Surrogate-model predictions

surrogate HSE06 predicts that a Cl substitutional on O next to a Mo substitutional on Ga in beta-gallium sesquioxide (space group C2/m) has a binding energy E_b (neutral pair from neutral constituents, > 0 is attractive) of 0.02 eV.
ML-predicted HSE06 predicts that a Hf substitutional on Si next to an interstitial Li atom in β-trisilicon tetranitride (space group P6₃/m) has a binding energy E_b (Hf_Si⁰ + Liᵢ⁻ -> (Hf_Si–Liᵢ)⁻, > 0 is attractive) of 1.65 eV.
surrogate HSE06 gives an Al substitutional on Sn next to a Mg substitutional on Sn in tetragonal rutile tin(IV) oxide a binding energy E_b (Al_Sn⁻ + Mg_Sn⁻ -> (Al_Sn–Mg_Sn)²⁻, > 0 is attractive) of 0.11 eV.
surrogate HSE06 predicts that an Al substitutional on Si next to a Cu substitutional on Zr in zirconium(IV) silicate (space group I4₁/amd) has a binding energy E_b (Al_Si⁻ + Cu_Zr⁰ -> (Al_Si–Cu_Zr)⁻, > 0 is attractive) of 0.65 eV.
estimated HSE06 gives Al on Ca's site next to interstitial N in CaF2 (space group Fm-3m) a binding energy E_b (Al_Ca⁻ + Nᵢ⁻ -> (Al_Ca–Nᵢ)²⁻, > 0 is attractive) of 0.6 eV.
estimated HSE06 predicts that a Mg substitutional on Al next to an interstitial Li atom in alpha-aluminum(III) oxide (space group R3̄c) has a binding energy E_b (Mg_Al⁰ + Liᵢ⁺ -> (Mg_Al–Liᵢ)⁺, > 0 is attractive) of 0.24 eV.
ML-HSE06 predicts that an In substitutional on Zr next to a La substitutional on Zr in baddeleyite (zirconium(IV) oxide) has a binding energy E_b (In_Zr⁰ + La_Zr⁰ -> (In_Zr–La_Zr)⁰, > 0 is attractive) of 1.27 eV.
ML-predicted HSE06 predicts that an O substitutional on C next to a Sb substitutional on C in 4H-carborundum has a binding energy E_b (O_C²⁺ + Sb_C⁺ -> (O_C–Sb_C)³⁺, > 0 is attractive) of -0.52 eV.
ML-estimated HSE06 gives Be on Hf's site next to interstitial O in HfO2 (space group Pca21) a binding energy E_b (Be_Hf²⁻ + Oᵢ⁰ -> (Be_Hf–Oᵢ)²⁻, > 0 is attractive) of 0.95 eV.
ML-predicted HSE06 predicts that a Sc substitutional on W next to an interstitial Na atom in 2H-tungsten(IV) selenide has a binding energy E_b (Sc_W⁻ + Naᵢ⁺ -> (Sc_W–Naᵢ)⁰, > 0 is attractive) of 0.55 eV.
ML-predicted HSE06 predicts that a Fe substitutional on Hf next to a N substitutional on O in hafnium zirconate (space group Pc) (ordered arrangement of the alloy atoms) has a binding energy E_b (Fe_Hf⁻ + N_O⁺ -> (Fe_Hf–N_O)⁰, > 0 is attractive) of 0.84 eV.
ML-predicted HSE06 gives F on O's site next to Sc on Ti's site in rutile TiO2 (space group P42/mnm) a binding energy E_b (neutral pair from neutral constituents, > 0 is attractive) of 2.9 eV.